Calculated results with some random noise added

Compound  Space group  System  Method  Binding energy of the +1 complex [eV]
HfO2  Pca21  Si substituting for Hf and C on the O sublattice on neighbouring sites  approximate HSE06  2.91